| compound | space group | case | theory | remark | result |
|---|---|---|---|---|---|
| Sr2As2Se6 | #14 | - | ML-HSE06 | - | predicted SOC-corrected band gap 2.33 eV |
| Ba5P3H | #5 | - | ML-HSE06 | - | predicted SOC-corrected band gap 1.69 eV |
| In10Sb3P3Se3S3 | P21 | - | ML-r2SCAN | - | ω_max 332 cm-1 |
| OSe | #216 | - | ML-r2SCAN and HSE06 | - | largest thickness-shear coupling k² 13.4 % |
| KNaCeCl6 | #163 | - | ML-r2SCAN+rVV10 | - | m* of holes parallel to the (001) plane 20.8 m₀ |
| Fm-3m SrF2(110) on P-6m2 GaSe(0001) | - | - | ML-r2SCAN+rVV10 | - | minimum distance across the interface d_min 3.26 Å |
| K3Ru2Cl9 | #194 | - | ML-HSE06 | - | predicted SOC-corrected band gap 1.68 eV |
| Hf8AuGa2Sn4N4 | Pm | - | ML-PBEsol | - | density ρ 11.7 g/cm³ |
| Al4C2SeS | #187 | - | ML-r2SCAN | - | elastic stiffness C11 220 GPa |
| SrBiAgS3 | #63 | - | ML-r2SCAN | - | first-order pressure coefficient of the electronic gap 46 meV/GPa |
| Rh3Fe4Pt4 | Immm | - | ML-r2SCAN | - | cohesive energy with SOC 5.21 eV atom⁻¹ |
| RbMg3CdAs2P | #5 | - | ML-r2SCAN+rVV10 | - | effective mass of electrons along the crystallographic c axis 0.266 m₀ |
| Cr2H | #70 | neutral hydrogen-site vacancy, hydrogen-rich environment | ML-r2SCAN | - | net magnetic moment change Δμ 0.31 μ_B |
| RbCa2YO5 | #71 | - | ML-r2SCAN | - | highest Γ-point LO phonon wavenumber 759 cm-1 |
| Ra2CaIn6O12 | I422 | at 300 K | ML-r2SCAN | - | median phonon MFP for thermal transport 35.3 nm |
| TbPt2Al | #194 | - | ML-r2SCAN | 4f levels left out | predicted SOC-corrected band gap 0.00 eV |
| CuZn2TeO6 | #1 | - | ML-r2SCAN and HSE06 | - | maximum longitudinal piezoelectric strain coefficient 12.0 pC/N |
| Sr2Fe2CP2 | P4mm | - | ML-r2SCAN | - | cohesive energy 4.45 eV atom⁻¹ |
| Ca3Be15Zn7MoP25 | #115 | - | ML-r2SCAN | - | magnetic moment 0.001 Bohr magnetons per atom |
| Li2Be4SiP2 | #139 | - | ML-r2SCAN | - | electron polaron coupling constant α 0.44 |
| SrPt2Zn2 | I4/mmm | - | ML-r2SCAN | - | interband part of Im ε(ω) at a photon energy of 1 eV 31.6 |
| RuO2(110)/LaPd3(111), coincidence cell 3 | - | - | ML-r2SCAN+rVV10 | - | junction contact potential 2.02 eV |
| AlNiPt | Imm2 | - | ML-r2SCAN | - | density of states at the Fermi energy 0.450 per eV per atom |
| SrCuScSe3 | #11 | zirconium substituting for scandium | ML-HSE06 | further charges may be stable | donor ionization energy (+1/0) 0.15 eV |